Estimates for ideal, clean interfaces

When a C15 NdMg2(100)/tetragonal BiOCl(001) junction is calculated with surrogate r²SCAN+rVV10 (remark: this method failed a lab check: work of separation), the interfacial work of separation is 1.1 J/m2. When P63/mmc Sr(10-11) on I41md TaP(001) is calculated with surrogate r²SCAN+rVV10, the interfacial work of separation is 2.1 J/m2. We ran surrogate r²SCAN+rVV10 on a hexagonal Zr(0001)/orthorhombic CaZrO3(100) junction (remark: this method failed a lab check: work of separation) and found that its interfacial work of separation is 2.3 J/m2. We ran surrogate r²SCAN+rVV10 on Pnma CaTiO3(100) on C2/c Nb2O5(001) and found that its interfacial work of separation is 0.8 J/m2. When an orthorhombic Nb2B3(010)/cubic HfRu(110) junction is calculated with surrogate r²SCAN+rVV10, the interfacial work of separation is 4.5 J/m2. We ran surrogate r²SCAN+rVV10 on a MAX-phase V2GaC(0001)/trigonal Te(10-10) junction (remark: this method failed a lab check: work of separation) and found that its interfacial work of separation is 3.4 J/m2. We ran surrogate r²SCAN+rVV10 on Cmcm HfSi2(001) on Fm-3m MgS(100) (remark: this method failed a lab check: work of separation) and found that its interfacial work of separation is 0.9 J/m2. We ran surrogate r²SCAN+rVV10 on a hexagonal Ti5Si3(10-11)/hexagonal Ho(10-10) junction and found that its interfacial work of separation is 3 J/m2. We ran surrogate r²SCAN+rVV10 on a rhombohedral PdCoO2(01-15)/orthorhombic Sc2Te3(001) junction (remark: this method failed a lab check: work of separation) and found that its interfacial work of separation is 1.5 J/m2. When an orthorhombic BiTi8O7(010)/rhombohedral Bi3Se4(0001) junction is calculated with surrogate r²SCAN+rVV10, the interfacial work of separation is 0.7 J/m2. When a cubic DyH2(110)/orthorhombic Cu2GeTe3(010) junction is calculated with surrogate r²SCAN+rVV10, the interfacial work of separation is 1.3 J/m2. We ran surrogate r²SCAN+rVV10 on a monoclinic TaSb2(20-1)/D03 LaMg3(110) junction and found that its interfacial work of separation is 1.9 J/m2.